Lu2Sc7Ga3ReAu9O24 (Cm) | ML-DFT-r2SCAN | mh 3.3 m0